Machine-learning estimates, not calculations

| Formula | Functional | Remark | Ideal work of separation (W_sep) [J/m^2] |
|---|---|---|---|
| C2/m Pt3Si(110) on I4/mmm Na2HgO2(110) | ML-r²SCAN+rVV10 | this method failed a lab check: work of separation | 1.19 |
| R-3m PdCoO2(01-12) on Pm-3m TbMg(100) | ML-r²SCAN+rVV10 | - | 3.97 |